A fitted model's guesses for real and hypothetical materials (not calculations).

RhIr5B4 (C2/m) by ML-PBEsol => bulk modulus B 312 GPa
TlZn2AgW3Se8 (Cm) by ML-r²SCAN => bulk modulus B 46.4 GPa
AgHg2BSe4 (Pmn21) by ML-r²SCAN+rVV10 => bulk modulus B 59 GPa
Pd3Zr8 (Pmmm) by ML-r²SCAN+rVV10 => bulk modulus B 122 GPa
PbTlO2I (I4mm) by ML-r²SCAN => bulk modulus B 31.0 GPa
C13H13FO4S (P-1) by ML-r²SCAN+rVV10 => bulk modulus B 12.6 GPa
VFe2Pt3 (P4/mmm) by ML-r²SCAN => bulk modulus B 219 GPa
La2Gd4Zr6O21 (Pmm2) by ML-r²SCAN => bulk modulus B 172 GPa